ML estimates for materials that may not exist (not simulated directly).

Al(110) on a CaMg₂Sb₂(0001) substrate
functional: ML-r2SCAN+rVV10 with HSE06 band edges
remark: this method failed a lab check
electron barrier: 0.70 eV

CaAg(001) on an YOF(0001) substrate
functional: ML-r2SCAN+rVV10 with HSE06 band edges
remark: this method failed a lab check
electron barrier: 1.21 eV

LaZn₅(101̄0) on a K₂PtS₂(001) substrate, fit 2
functional: ML-r2SCAN+rVV10 with HSE06 band edges
remark: this method failed a lab check
electron barrier: 0.42 eV

SrNb₄O₆(001) on an orthorhombic BaTiO₃(010) substrate
functional: ML-r2SCAN+rVV10 with HSE06 band edges
remark: this method failed a lab check
electron barrier: 0.15 eV